LaErTaAlZn12 (space group P4/mmm, tetragonal) | ML-DFT-r2SCAN | enthalpy of formation -0.2 eV/atom
BaCo2O4 (space group P6322) | ML-DFT-HSE06 | enthalpy of formation -1.7 eV/atom